Machine-learning estimates, not calculations

| compound | symmetry | case | theory | result |
|---|---|---|---|---|
| litharge-type SnO | - | vacancy of O next to interstitial Co | ML-estimated HSE06 | binding energy (positive if they attract) (Fermi level at the valence band's top) 0.29 eV |
| ZB InP | - | substitutional niobium on the indium sublattice next to a P_i interstitial | ML-predicted HSE06 | complex binding energy, Nb_In(+2) + P_i(+1) → Nb_In–P_i(+3) -0.2 eV |
| w-AlN | - | P at an Al site beside Hf replacing an Al atom | estimated HSE06 | binding energy (positive if they attract) (Hf_Al(0) + P_Al(-2) → Hf_Al–P_Al(-2)) 1.66 eV |
| quartz (SiO2) | P3221 | complex of S substituting for O and As substituting for O at nearest-neighbour separation | ML-HSE06 | binding energy (Fermi level at mid-gap) 0.67 eV |
| silicon | - | Ag_Si-Ge_Si pair | ML-HSE06 | binding energy of the complex formed via Ag_Si(+1) + Ge_Si(0) → Ag_Si–Ge_Si(+1) 0.14 eV |
| wurtzite GaN | - | nearest-neighbor pair of a Fe interstitial and substitutional Si on the Ga sublattice | ML-predicted HSE06 | binding energy associated with Si_Ga(+1) + Fe_i(+2) → Si_Ga–Fe_i(+3) -1 eV |
| anatase TiO2 | I41/amd | nearest-neighbour configuration of a vacancy on the O sublattice and the Sr_Ti substitutional defect | estimated HSE06 | binding energy (positive if they attract) (Sr_Ti(-2) + v_O(+2) → Sr_Ti–v_O(0)) 0.69 eV |
| zinc-blende GaAs | F-43m | N on the As site paired with Ni in place of one Ga atom | estimated HSE06 | binding energy (positive if they attract) (between neutral defects) -0.02 eV |
| diamond | - | substitutional In on the C site as a nearest neighbour of a single Mg atom replacing C | ML-estimated HSE06 | neutral complex dissociation energy 6.53 eV |
| rutile SnO2 | - | nearest-neighbour configuration of Mg substituting for Sn and the Mg_Sn substitutional defect | surrogate HSE06 | energy gain upon Mg_Sn(0) + Mg_Sn(+1) → Mg_Sn–Mg_Sn(+1) 1.41 eV |
| 4H-SiC | P63mc | B_C-F_C pair | ML-estimated HSE06 | E_B (neutral) 3.26 eV |
| zinc-blende ZnTe | - | first-neighbour pair formed by Ga at a site normally held by Te and substitutional Mn on the Zn site | ML-HSE06 | binding energy at E_F = mid-gap 0.47 eV |
| β-Si3N4 | - | one Te atom in place of a host N atom adjacent to one Zr atom in place of a host Si atom | ML-HSE06 | binding energy (positive if they attract) (Te_N(-1) + Zr_Si(0) → Te_N–Zr_Si(-1)) 1.93 eV |
| bulk 2H-MoS2 | - | complex of Ca on the Mo site and a N_S substitution | ML-HSE06 | fixed-charge binding energy for Ca_Mo(-1) + N_S(-1) → Ca_Mo–N_S(-2) 0.35 eV |
| zinc-blende AlAs | F-43m | La occupying one Al site and the Ga-on-Al substitution side by side | ML-estimated HSE06 | association energy for Ga_Al(0) + La_Al(0) → Ga_Al–La_Al(0) 0.05 eV |
| β-Ga2O3 | C2/m | substitutional Se on the O site adjacent to an extra Li atom between lattice sites | ML-predicted HSE06 | pair binding energy (Se_O(+4) + Li_i(+1) → Se_O–Li_i(+5)) -0.93 eV |
| orthorhombic Si2N2O | - | interstitial Fe beside Sr in place of one Si atom | surrogate HSE06 | E_B (neutral) 3.85 eV |
| baddeleyite (ZrO2) | - | Y_Zr-Mn_i pair | ML-estimated HSE06 | fixed-charge binding energy (q = -2) -0.02 eV |
| In0.5Ga0.5As, with In and Ga in alternate (001) planes (the real alloy is mostly random) | - | Al substituting for Ga paired with a single Al atom replacing Ga at nearest-neighbour distance | ML-HSE06 | association energy for Al_Ga(0) + Al_Ga(0) → Al_Ga–Al_Ga(0) -0.06 eV |
| cubic Y2O3 | Ia-3 | H atom at an interstitial site beside Ti substituting for Y | ML-HSE06 | binding energy with pair and constituents neutral 2.72 eV |
| monoclinic HfO2 | - | As in place of one O atom paired with Ta replacing a Hf atom | surrogate HSE06 | neutral binding energy 2.91 eV |
| HfZrO4 | Pc | Ag_Hf substitutional defect and the Zn-on-Hf substitution on neighbouring sites, an ordered alloy | ML-predicted HSE06 | binding energy of the pair in charge state +2 0.68 eV |
| SiGe, ordered as zinc blende (the real alloy is random) | - | substitutional Ga on the Si site immediately neighbouring substitutional C on the Si site | ML-HSE06 | neutral complex dissociation energy 0.09 eV |
| hafnon, HfSiO4 | - | Be on the Hf sublattice with Lu on the Si sublattice as its nearest neighbour | estimated HSE06 | association energy for Be_Hf(+1) + Lu_Si(0) → Be_Hf–Lu_Si(+1) 2.27 eV |
| germanium | - | nearest-neighbour configuration of Mg on the Ge sublattice and O at an interstitial site | ML-estimated HSE06 | binding energy (positive if they attract) (between neutral defects) 0.51 eV |
| cubic BN | - | S substituting for N with the Sr-on-B substitution as its nearest neighbour | ML-predicted HSE06 | Fermi-level-dependent binding energy at the conduction band's bottom 0.79 eV |
| wurtzite BeO | P63mc | Ag_Be-H_i pair | ML-estimated HSE06 | pair binding energy at total charge +2 -0.2 eV |
| quartz-type GeO2 | - | Zr at a site normally held by Ge immediately neighbouring the Sr-on-Ge substitution | ML-estimated HSE06 | complex binding energy for total charge -1 0.54 eV |
| α-Al2O3 | R-3c | complex of Na in place of one Al atom and W substituting for Al | ML-estimated HSE06 | binding energy (positive if they attract) (Na_Al(-2) + W_Al(-2) → Na_Al–W_Al(-4)) -1.36 eV |
| bixbyite Sc2O3 | - | 1NN complex of Zr occupying one Sc site with C substituting for O | estimated HSE06 | energy lowering upon pairing, C_O(+6) + Zr_Sc(+1) → C_O–Zr_Sc(+7) -1.69 eV |
| CaF2 | Fm-3m | arsenic replacing a fluorine atom next to substitutional germanium on the calcium sublattice | ML-HSE06 | binding energy when E_F lies at the conduction band's bottom 0.38 eV |
| cubic ZnS | - | complex of substitutional zirconium on the zinc sublattice and a cobalt atom at an interstitial site | ML-estimated HSE06 | energy released by the reaction Zr_Zn(+2) + Co_i(+1) → Zr_Zn–Co_i(+3) -0.8 eV |